Estimated by a model fitted to DFT

We ran estimated HSE06 on In replacing a C atom next to substitutional Lu on the C sublattice in diamond and found that its binding energy (positive if they attract) (In_C(0) + Lu_C(+1) → In_C–Lu_C(+1)) is 5.48 eV.
We ran ML-r2SCAN on the Cl_F-V_F pair [+1] in CaF2 in Fm-3m (fluorite-type) and found that its migration barrier is 1.79 eV.
We ran estimated HSE06 on Mo occupying one Sn site and Zn on the Sn sublattice on neighbouring sites in rutile SnO2 in P42/mnm (remark: shallow levels aren't counted) and found that its E_C − ε(+1/0) is 2.29 eV.
When one Ca atom in place of a host Zn atom as a nearest neighbour of As substituting for O in wurtzite ZnO is calculated with surrogate HSE06, the binding energy (attraction positive) for As_O(+3) + Ca_Zn(0) + h⁺ → As_O–Ca_Zn(+4) is 0.82 eV.
When the F_i defect directly beside the Cl-on-Si substitution in diamond cubic Si in Fd-3m is calculated with ML-predicted HSE06, the binding energy evaluated at the conduction band's bottom is 1.75 eV.
When Ge substituting for Si next to a V_Si vacancy in hafnon (HfSiO4) is calculated with ML-estimated HSE06 (remark: shallow levels aren't counted), the ε(0/-1) referenced to the valence band edge is 2.31 eV.
We ran estimated HSE06 on Cl at a Se site next to substitutional W on the Zn sublattice in sphalerite ZnSe and found that its binding energy of the +1 complex is 0.44 eV.
When a nearest-neighbor pair of an extra, interstitial chlorine atom and an extra, interstitial chlorine atom in 4H-SiC is calculated with ML-predicted HSE06, the Fermi-level-dependent binding energy at mid-gap is 0.39 eV.
We ran estimated r2SCAN on the interstitial B atom in the +1 charge state in In2O3 in Ia-3 (bixbyite) and found that its migration barrier is 1.63 eV.
We ran estimated HSE06 on Si at a site normally held by Hf as a nearest neighbour of B on the Hf sublattice in monoclinic HfO2 in P21/c (remark: shallow levels aren't counted) and found that its +2/+1 ionization level above the VBM is 0.5 eV.
When a complex of a Sc_Si substitution and a V_N vacancy in orthorhombic Si2N2O is calculated with surrogate HSE06 (remark: shallow levels aren't counted), the E_C − ε(+2/0) is 5.61 eV.
When migration of interstitial W in Y3Al5O12 in Ia-3d (garnet, charge +6) is calculated with ML-HSE06, the rate-limiting migration barrier is 1.99 eV.
When P at a site normally held by Ga as a nearest neighbour of the C_i defect in zinc-blende GaSb is calculated with ML-HSE06 (remark: shallow levels aren't counted), the +2/0 charge-state transition energy above the VBM is 0.01 eV.
We ran estimated HSE06 on the Na_Si-Re_Si pair in β-Si3N4 (remark: shallow levels aren't counted) and found that its (-3/-4) level measured from the valence band maximum is 5.73 eV.
When As at a site normally held by O as a nearest neighbour of an interstitial K atom in α-quartz SiO2 in P3221 is calculated with ML-HSE06 (remark: shallow levels aren't counted), the +2/+1 thermodynamic level below the CBM is 6.17 eV.
We ran surrogate HSE06 on a complex of a Na atom occupying an Al site and a Se_N substitution in wurtzite AlN in P63mc and found that its binding energy with pair and constituents neutral is 5.42 eV.
We ran estimated HSE06 on a nearest-neighbor pair of substitutional Li on the Hf sublattice and a Cu_Hf substitution in Hf0.5Zr0.5O2 in hafnia's polar orthorhombic form, with Hf and Zr in alternate (001) planes (remark: shallow levels aren't counted) and found that its E(0/-1) − E_VBM is 0.99 eV.
We ran ML-estimated HSE06 on a complex of substitutional Mn on the B site and La occupying one B site at nearest-neighbour separation in bulk hexagonal BN and found that its pair binding energy at total charge -2 is 0.46 eV.
We ran surrogate HSE06 on a B atom occupying a Be site paired with Ge substituting for Be in wurtzite BeO in P63mc (remark: shallow levels aren't counted) and found that its energy of the -4/-5 transition above the valence band top is 9.05 eV.
We ran ML-predicted HSE06 on interstitial N atoms in charge state -1 in Al2O3 (corundum) and found that its migration enthalpy is 1.97 eV.
When the C_N-Ca_Ga pair in wurtzite GaN in P63mc is calculated with ML-estimated HSE06, the complex binding energy with E_F at the valence band's top is 3.26 eV.
When a nearest-neighbor pair of a Sb_Ge substitution and B on the Ge site in germanium is calculated with surrogate HSE06, the fixed-charge binding energy (q = 0) is 0.34 eV.
When In replacing a Ge atom paired with a N_i interstitial in rutile GeO2 is calculated with ML-HSE06 (remark: shallow levels aren't counted), the -1/-2 level, VBM-referenced is 3.13 eV.
When Ca in place of one Si atom paired with the Zr vacancy in zircon-type ZrSiO4 is calculated with estimated HSE06 (remark: shallow levels aren't counted), the -1/-2 thermodynamic level (from VBM) is 1.89 eV.
When a nearest-neighbor pair of Si on the O site and substitutional C on the O sublattice in ceria (CeO2) in Fm-3m is calculated with surrogate HSE06 (remark: shallow levels aren't counted), the +4/+2 level, VBM-referenced is 2.05 eV.
We ran ML-predicted DFT-r2SCAN on interstitial vanadium diffusion in cuprite cuprous oxide (doubly positive) and found that its migration barrier is 0.76 eV.
We ran ML-estimated r2SCAN on Pt_i with charge +2 in ZnTe in F-43m (zinc-blende) and found that its migration barrier is 0.64 eV.
When Sn_i [+4] in rhombohedral LiTaO3 is calculated with ML-predicted r2SCAN, the hopping barrier for long-range diffusion is 3.21 eV.
We ran ML-predicted r2SCAN on Fe interstitial, q = +1 in Ga2O3 (β-phase) and found that its migration enthalpy is 0.11 eV.
We ran ML-predicted HSE06 on a nearest-neighbor pair of an indium atom occupying a germanium site and a copper atom occupying a germanium site in zinc-blende SiGe in F-43m (an ordered alloy) and found that its energy lowering upon pairing, Cu_Ge(-1) + In_Ge(-1) → Cu_Ge–In_Ge(-2) is 0.04 eV.
We ran ML-estimated HSE06 on a Be_i interstitial beside a V_O vacancy in cubic Sc2O3 and found that its association energy for v_O(-1) + Be_i(-1) → v_O–Be_i(-2) is 1.16 eV.
We ran estimated HSE06 on the nearest-neighbour configuration of Na at a site normally held by Zr and the La-on-Zr substitution in monoclinic ZrO2 (remark: shallow levels aren't counted) and found that its -1/-2 ionization level above the VBM is 1.14 eV.